Approximate values from a learned model for real and hypothetical materials:

When the Ge–ZnₓCd₁₋ₓS (x = 0.625) heterointerface grown on ZnTe(001) is calculated with ML-HSE06+SOC (remark: this method failed a lab check), the valence band offset ΔEv (positive if lower in Zn₀.₆₂₅Cd₀.₃₇₅S) is 1.72 eV.
When the (110) surface of MgCd2ZnTe4 [I-4] is calculated with ML-r²SCAN+rVV10, the surface energy per unit area is 0.44 J m⁻².
We ran ML-DFT-r2SCAN on Mg₂Ag₃AsO₆ [R3] and found that its electron band mass is 0.39 mₑ.
When Co₂Zr₃C(210) [P4₁32] is calculated with ML-DFT-r2SCAN, the surface energy per unit area is 2.13 J m⁻².